Estimates, from a fitted model

Columns: ML-estimated static dielectric constant; ML-estimated shear modulus μ [GPa]; ML-estimated highest optical mode frequency [cm⁻¹]; ML-estimated bulk modulus [GPa]
tellurium diiodide (TeI2) 12 7.6 173 13.0
titanium vanadium sulfide (TiV2S4) 18 53 399 96
BaGeAs2O8 9 41.5 956 63
Ca2Y2Li4H2CO16 10 32.8 1790 69
Se0.82Te0.18 15 12.4 227 16.9
strontium thulium tantalum oxide (Sr3TmTa3O12) 28 71 879 132
Ni4NdB3O10 10 70 1278 164
magnesium strontium manganese oxide (Mg0.78Sr0.22MnO3) 20 106 701 188
LiLaS2O8 (P21/c) 8 30.2 1223 66
Cs2P7Na5O14 6.6 19.3 1057 33.7
Ta2ZnTeO8 25 46.3 923 98
Sr5Ta3SbO15 26 66 893 127
manganese vanadium iron oxide (Mn2VFeO6) 16 46.1 789 122
strontium zinc fluoride (Sr0.29Zn0.71F2) 7.6 27.0 498 70
Ca2Ti(GeO4)2 29 32.2 856 98
CoTeMoS6 (P21212) 13 17.1 490 30.1